ML estimates for materials that may not exist.

We ran ML-r²SCAN+rVV10 on DyH2 (111) (Fm-3m) grown on AgInS2 (103) (I-42d), lattice match 2 (remark: this method failed a lab check) and found that its work of separation is 1.81 J/m².